Machine-learning estimates, not calculations

With ML-estimated r2SCAN+rVV10, we obtain for a film of body-centered cubic Li(110) on orthorhombic ZnSb(001) (remark: this method failed a lab check: work of separation) a work of separation of 1.3 J/m².
Calculations on a film of cubic TbHg(110) on TiSi2(010) (Cmcm) with ML-estimated r2SCAN+rVV10 yield a work of separation of 2.8 J/m².
With ML-estimated r2SCAN+rVV10, we obtain for a film of cubic Fe(110) on cubic HfB12(100) a work of separation of 4.8 J/m².
With ML-estimated r2SCAN+rVV10, we obtain for Pm-3m AuZn(100) on P21/m TaSe3(001) a work of separation of 1.2 J/m².